Estimates for ideal, clean interfaces

TiRe (100)/IrO2 (110) interface by ML-predicted r2SCAN+rVV10 -> interfacial work of separation 6.19 J/m^2